Within ML-r²SCAN, the (112) surface of ScMnRhPt (space group I-4m2) is found to have a surface formation energy of 1.66 J m⁻². Within ML-r²SCAN, V3Si3Pd6Pt5(001) (space group C2) is found to have a surface formation energy of 1.58 J m⁻². YZn3(221) (space group Pm-3m) was studied in ML-r²SCAN, where its surface formation energy equals 1.12 J m⁻². Within ML-r²SCAN, Cr8As2N7(001) (space group P4/mmm) is found to have a surface formation energy of 0.57 J m⁻². Within ML-r²SCAN, V2ZnN(10-10) (space group P63/mmc) is found to have a surface formation energy of 1.83 J m⁻². Within ML-r²SCAN, Ba2Ag(001) (space group I4/mmm) is found to have a surface formation energy of 0.32 J m⁻². Within ML-r²SCAN, Sc2ZrRh4Zn(01-15) (space group R-3m) is found to have a surface formation energy of 1.98 J m⁻². Ag2MgGeS4(110) (space group Pc) was studied in ML-r²SCAN+rVV10, where its surface formation energy equals 0.50 J m⁻².